Machine-learning estimates, not calculations

1. HfO2 [Pca21], I on O's site next to N on O's site: ML-DFT-HSE06 (remark: shallow levels aren't counted) transition level ε(6+/4+) measured from the VBM 0.88 eV
2. zinc-blende SiC, missing C atom neighboring an In-on-C substitution: ML-predicted DFT-HSE06 (remark: shallow levels aren't counted) transition level ε(2+/+) measured from the VBM 0.75 eV
3. ordered Hf0.5Zr0.5O2 [Pc], Mn-on-Zr substitution neighboring a C-on-O substitution, ordered alloy: surrogate DFT-HSE06 (remark: shallow levels aren't counted) transition level ε(-/4-) measured from the VBM 3.84 eV